Values estimated by a neural network for real and hypothetical materials (not first-principles results):

- BaTl gate on amorphous ZrO2, with 7 interfacial O atoms per nm²: ML-r²SCAN (remark: a learned potential made the glass; this method failed a lab check) effective work function 3.90 eV
- Ti3Ag gate on amorphous SiO2: ML-r²SCAN (remark: a learned potential made the glass; this method failed a lab check) effective work function 3.83 eV
- crystalline TiC gate on amorphous SiO2: ML-r²SCAN (remark: a learned potential made the glass; this method failed a lab check) effective work function 4.65 eV
- ZnPt gate on amorphous HfO2: ML-r²SCAN (remark: a learned potential made the glass; this method failed a lab check) effective work function 4.29 eV
- Bi3Ir gate on amorphous ZrO2: ML-r²SCAN (remark: a learned potential made the glass; this method failed a lab check) effective work function 4.30 eV
- crystalline HfNbN2 gate on amorphous ZrO2: ML-r²SCAN (remark: a learned potential made the glass; this method failed a lab check) effective work function 3.82 eV
- Hf3Sr gate on amorphous HfSiO4: ML-r²SCAN (remark: a learned potential made the glass; this method failed a lab check) effective work function 3.63 eV
- InTi gate on amorphous Al2O3: ML-r²SCAN (remark: a learned potential made the glass; this method failed a lab check) effective work function 3.98 eV
- crystalline CuMo gate on amorphous HfSiO4: ML-r²SCAN (remark: a learned potential made the glass; this method failed a lab check) effective work function 4.25 eV
- NiMo gate on amorphous SiO2: ML-r²SCAN (remark: a learned potential made the glass; this method failed a lab check) effective work function 4.27 eV
- crystalline W3Rh gate on amorphous SiO2: ML-r²SCAN (remark: a learned potential made the glass; this method failed a lab check) effective work function 4.46 eV
- crystalline TaCaN2 gate on amorphous HfO2: ML-r²SCAN (remark: a learned potential made the glass; this method failed a lab check) effective work function 3.39 eV
- RuW gate on amorphous Al2O3: ML-r²SCAN (remark: a learned potential made the glass; this method failed a lab check) effective work function 4.25 eV
- LaHf on amorphous ZrO2: ML-r²SCAN (remark: a learned potential made the glass; this method failed a lab check) effective work function 3.58 eV
- crystalline W3Y on amorphous HfO2 with 2 O/nm² between them: ML-r²SCAN (remark: a learned potential made the glass; this method failed a lab check) effective work function 3.62 eV
- crystalline Zr3ScC4 gate on amorphous ZrO2: ML-r²SCAN (remark: a learned potential made the glass; this method failed a lab check) effective work function 3.63 eV